{"formula": "Au4In3Y2", "sg": "P-3m1", "xc": "ML-r2SCAN meta-GGA", "unscreened plasma frequency [eV]": 4.65}
{"formula": "Cr2Fe3", "sg": "R-3m", "xc": "ML-r2SCAN meta-GGA", "unscreened plasma frequency [eV]": 3.35}
{"formula": "As2La12OS2Sb4Se3", "sg": "F-43m", "xc": "ML-r2SCAN+rVV10", "unscreened plasma frequency [eV]": 2.34}
{"formula": "Ga23Ge7Ir8Ti2", "sg": "P-1", "xc": "ML-r2SCAN meta-GGA", "unscreened plasma frequency [eV]": 2.13}
{"formula": "Ca5Ir6Pt2SbSr3", "sg": "I4/mcm", "xc": "ML-r2SCAN meta-GGA", "unscreened plasma frequency [eV]": 2.40}
{"formula": "CuTe6V2", "sg": "C2/m", "xc": "ML-r2SCAN+rVV10", "unscreened plasma frequency [eV]": 1.91}
{"formula": "Hf3MnNi2", "sg": "P4/mmm", "xc": "ML-r2SCAN meta-GGA", "unscreened plasma frequency [eV]": 4.36}
{"formula": "Ca2Ni3PuRh6", "sg": "C2/m", "xc": "ML-r2SCAN meta-GGA", "unscreened plasma frequency [eV]": 2.95}
{"formula": "Al6Ga5Mg", "sg": "Cmmm", "xc": "ML-r2SCAN meta-GGA", "unscreened plasma frequency [eV]": 9.91}
{"formula": "Mo5B6", "sg": "Cmmm", "xc": "ML-r2SCAN, from the Fermi surface", "average plasma frequency [eV]": 5.85}
{"formula": "CrNiSc4", "sg": "P4/mmm", "xc": "ML-r2SCAN meta-GGA", "unscreened plasma frequency [eV]": 2.68}
{"formula": "GeO4Rh", "sg": "I41md", "xc": "ML-r2SCAN+rVV10", "unscreened plasma frequency [eV]": 0.75}
{"formula": "Hf3GeSi", "sg": "Cmmm", "xc": "ML-r2SCAN meta-GGA", "unscreened plasma frequency [eV]": 3.56}
{"formula": "Y4BiAsTe2", "sg": "P2/m", "xc": "ML-r2SCAN+rVV10", "unscreened plasma frequency [eV]": 3.72}
{"formula": "Ta3Ti6Ir2Ru6Pt2", "sg": "P3m1", "xc": "ML-r2SCAN meta-GGA", "unscreened plasma frequency [eV]": 2.84}
{"formula": "FeMnS4Sn2", "sg": "P2/m", "xc": "ML-r2SCAN+rVV10", "unscreened plasma frequency [eV]": 2.74}